ZnSbF5 [P2_1/c] | ML-DFT (r2SCAN) (remark: without LO-TO splitting) | highest zone-center phonon: 567 cm-1
La4As10Se11 [Immm] | ML-r2SCAN+rVV10 (remark: without LO-TO splitting) | highest zone-center phonon: 275 cm-1
Nb2Pt3Sn2 [R3m] | ML-DFT (r2SCAN) (remark: without LO-TO splitting) | highest zone-center phonon: 213 cm-1
Cr3Ga [Pm-3n] | ML-DFT (r2SCAN) (remark: without LO-TO splitting) | highest zone-center phonon: 274 cm-1
spinel MgCr2O4 | ML-r2SCAN+U (remark: without LO-TO splitting) | highest zone-center phonon: 675 cm-1
CaNd2MnSe5 [I4/mcm] | ML-DFT (r2SCAN) (remark: without LO-TO splitting) | highest zone-center phonon: 285 cm-1
BH8C7O6 [R3] | ML-r2SCAN+rVV10 (remark: without LO-TO splitting) | highest zone-center phonon: 3362 cm-1
TaNi2 [I4/mmm] | ML-DFT (r2SCAN) (remark: without LO-TO splitting) | highest zone-center phonon: 259 cm-1
AcTb4Ti4Sb5O26 [P2] | ML-r2SCANh (remark: without LO-TO splitting) | highest zone-center phonon: 790 cm-1
K2UTa2Mo2S12 [P-1] | ML-HSEsol (remark: without LO-TO splitting) | highest zone-center phonon: 424 cm-1
C16H15N3OS [P-1] | ML-r2SCAN+rVV10 (remark: without LO-TO splitting) | highest zone-center phonon: 3233 cm-1
Be3C3Se [P1] | ML-DFT (r2SCAN) (remark: without LO-TO splitting) | highest zone-center phonon: 1296 cm-1